Surrogate-model predictions

ML-r2SCAN+rVV10 gives AuSn4(001) (Ccce) on top of PtAl(100) (P2_13) a work of interfacial separation of 1.58 J m-2.